Properties predicted by machine learning.

Calculations on Na7Sr7CdP9 (space group Pnnn) with ML-optB86b-vdW yield an enthalpy of formation of -0.85 eV per atom.